Estimates for ideal, clean interfaces

formula, theory, work of separation [J/m²]
PrH2(111)/SrMg(110), ML-r2SCAN+rVV10, 0.94